Formula & Symmetry & System & Functional & Remark & E$_{CBM}$ - E(1+/0) [eV] \\
\hline
AlIn7Bi8Te24 & R-3 & interstitial Te & ML-r²SCAN+rVV10 with HSE06 band edges & further charges may be stable & 0.61 \\